Approximate values from a learned model for known or invented materials

1. R-3m RbPrSe2(10-14) on Pnma LaFeO3(100): ML-r2SCAN+rVV10 with HSE06 band edges (remark: 4f levels left out) valence band offset E_v(RbPrSe2) − E_v(LaFeO3) 1.52 eV
2. Ba3In2Sb4 (C2/c): ML-r2SCAN+rVV10 average electron effective mass 0.49 m_e